Estimates, from a fitted model

H5K3Mg — ML-estimated bandgap: 4.7 electronvolts

Ag3O4Ta — ML-estimated bandgap: 2.0 electronvolts